{"formula": "Ti10Si3B3", "sg": "Immm", "xc": "ML-DFT (r2SCAN)", "predicted bandgap [eV]": 0.00}
{"formula": "Ag2InGe", "sg": "P21/m", "xc": "ML-DFT (r2SCAN)", "predicted bandgap [eV]": 0.00}
{"formula": "SbMo2Te4Se2", "sg": "Pc", "xc": "ML-r2SCAN+rVV10", "predicted bandgap [eV]": 0.00}
{"formula": "Hf7TiZn4O20", "sg": "P-3", "xc": "ML-B3LYP", "predicted bandgap [eV]": 4.71}